Approximate values from a learned model for possibly hypothetical materials:

Within ML-r²SCAN, CaNiIn (C2/m) is found to have a plasma frequency of 3.91 eV.
MnFeRuSn (I-4m2) was studied in ML-r²SCAN, where its plasma frequency equals 2.70 eV.
Within ML-r²SCAN, Mn3Ir7Si6 (R-3m) is found to have a plasma frequency of 3.11 eV.
La₃Ag₂In₄ (P-6) was studied in ML-r²SCAN, where its plasma frequency equals 2.32 eV.